Values estimated by a neural network (not calculations)

We ran ML-TASK on monoclinic Sr₂Y₂S₅ in #11 and found that its predicted band gap is 2.96 eV.

When a-HfO₂–B₂O₃ (91.9 mol% HfO₂, 8.1 mol% B₂O₃) is calculated with ML-r2SCAN with HSE06's shift (remark: a learned potential made the glass; this method failed a lab check), the predicted Tauc gap is 5.53 eV.

When a vanadium atom occupying a zinc lattice site in triclinic AgZn₃InS₅ in #1 is calculated with ML-r2SCAN with HSE06 band edges (remark: further charges may be stable), the transition level above valence band (0/-1) is 2.84 eV.

We ran ML-r2SCAN+rVV10 on amorphous Ba46Bi36Ge18 oxide (remark: a learned potential made the glass) and found that its formation energy is -2.17 eV/atom.

When a native sulfur interstitial in rhombohedral CdZn₄S₅ in #160 (optimal growth conditions for forming the defect) is calculated with ML-r2SCAN with HSE06 band edges (remark: further charges may be stable), the formation energy with Fermi level in mid gap is 1.71 eV.

We ran ML-r²SCAN on monoclinic Zr₂Ir₂BiAs in #6 (evaluated at temperature T = 300 K) and found that its isotopically pure lattice thermal conductivity is 9.9 W/(m K).

We ran ML-r2SCAN+rVV10 with HSE06 band edges on P63/mmc WSe2(0001) on Fd-3m Ge(110) and found that its valence offset (film less substrate) is -0.59 eV.

We ran ML-HSE06+SOC on the AlP₀.₂₅As₀.₇₅/GaSb interface, (001) orientation, at the in-plane lattice constant of AlSb (remark: this method failed a lab check) and found that its electron barrier from the first layer into the second is 0.34 eV.

When a-C₅₇H₁₃N₂Si₂₈ (mass density 2.250 g cm⁻³) is calculated with ML-r2SCAN+rVV10 (remark: a learned potential made the glass), the Young's modulus is 167 GPa.

When the Ga₀.₀₆₂₅In₀.₉₃₇₅As/AlSb₀.₆₂₅As₀.₃₇₅ interface, (001) orientation, at the in-plane lattice constant of InP is calculated with ML-HSE06+SOC (remark: this method failed a lab check), the electron barrier from the first layer into the second is 1.08 eV.

We ran ML-r2SCAN+rVV10 on rhombohedral KNa₂InCl₆ in #146 and found that its formation energy is -1.90 eV per atom.

We ran ML-r2SCAN+rVV10 with HSE06 band edges on Fm-3m RbBr(100) on Pnnm InS(101) and found that its valence offset (film less substrate) is -1.95 eV.

We ran ML-r²SCAN on orthorhombic Ba₂PdO₄ in #55 and found that its shear modulus is 37.3 GPa.

We ran ML-HSE on cubic NaSbSe₂ in #227 and found that its predicted band gap is 1.57 eV.

We ran ML-r2SCAN+U on tetragonal MgScGaO₄ in #91 and found that its electron effective mass is 0.42 electron masses.

We ran ML-r2SCAN+rVV10 with HSE06 band edges on a tin atom occupying a bismuth lattice site in rhombohedral Bi₂Se₃ in #166 (remark: further charges may be stable) and found that its transition level above valence band (0/-1) is 0.38 eV.

When interstitial Au in La2Mo3O12 in Pbcn is calculated with an ML model of the study of a defect (r2SCAN, against HSE06's band edges) (remark: further charges may be stable), the defect's formation energy in mid-gap, under the growth that favours it is 1.44 eV.

We ran ML-r2SCAN+rVV10 on amorphous Y34Si34B32 oxide (remark: a learned potential made the glass) and found that its formation energy is -3.17 eV/atom.

When orthorhombic Zr₂Ru₅GeGa₂ in #62 is calculated with ML-r²SCAN, the plasma frequency is 2.37 eV.

When the ZrW₂/ZnO(101̄0) interface is calculated with ML-r2SCAN with HSE06 band edges (remark: this method failed a lab check), the electron barrier is -0.18 eV.

When a (101̄0) slab of hexagonal Sc₂AsTe in #194 is calculated with ML-RPBE, the adsorption energy of N2 by RPBE is -0.11 eV.

We ran ML-r2SCAN+rVV10 with HSE06 band edges on F-43m GaN(110) on I4/mmm Ca4P2O(001), fit 2 and found that its valence offset (film less substrate) is -1.37 eV.

When a-Y₂₈Te₁₁Se₃₉S₂₂ (at.%) is calculated with ML-r²SCAN (remark: a learned potential made the glass), the static dielectric constant is 19.9.

We ran ML-HSE06+SOC on InP/Al0.125Ga0.875Sb on GaSb(110) (remark: this method failed a lab check) and found that its electron barrier from the first layer into the second is 0.76 eV.